Neural-network predictions for possibly hypothetical materials:

Al0.7Si0.3O1.2N0.3 deposited on monolayer molybdenum ditelluride by ML-r²SCAN with hybrid band edges (remark: a learned potential made the glass; this method failed a lab check) -> ΔE_c (Al0.7Si0.3O1.2N0.3 relative to MoTe2) 1.54 eV